ML-r2SCAN meta-GGA predicts that AgCoSnO4 (Imma) has an elastic constant (C11) of 239 GPa.
ML-r2SCAN meta-GGA gives Co8 Ni12 Ru6 Si9 (No. 1) an elastic constant (C11) of 365 GPa.
ML-r2SCAN meta-GGA gives Li2Hf3N4 (R-3m) an elastic constant (C11) of 417 GPa.
ML-r2SCAN meta-GGA gives Ag2HgSiSeO3 (Cm) an elastic constant (C11) of 96 GPa.
ML-r2SCAN meta-GGA predicts that La3Zn4Al7 (P63/mcm) has an elastic constant (C11) of 142 GPa.
ML-r2SCAN meta-GGA gives Hf2C (Fd-3m) an elastic constant (C11) of 298 GPa.
ML-r2SCAN+rVV10 and r2SCAN gives P1 S6 Sb3 (No. 26) an elastic constant (C11) of 69 GPa.
ML-r2SCAN+rVV10 predicts that In2 Mn1 S3 Te1 (No. 1) has an elastic constant (C11) of 51 GPa.
ML-r2SCAN meta-GGA gives Ga1 Ti6 Zn1 (No. 187) an elastic constant (C11) of 188 GPa.
ML-r2SCAN meta-GGA gives La1 Pd3 S4 (No. 223) an elastic constant (C11) of 156 GPa.
ML-r2SCAN meta-GGA predicts that Y3Sb (I-42m) has an elastic constant (C11) of 99 GPa.
ML-r2SCAN+U predicts that ZnCa3F8 (C222) has an elastic constant (C11) of 102 GPa.
ML-r2SCAN+rVV10 gives As2 Ga1 Sb1 (No. 8) an elastic constant (C11) of 66 GPa.
ML-r2SCAN+U predicts that Lu3 Mn2 O7 (No. 1) has an elastic constant (C11) of 260 GPa.
ML-r2SCAN meta-GGA gives Ca2 Mg1 O6 Te1 (No. 15) an elastic constant (C11) of 221 GPa.
ML-r2SCAN meta-GGA gives Fe1 Ga4 Ir1 (No. 140) an elastic constant (C11) of 194 GPa.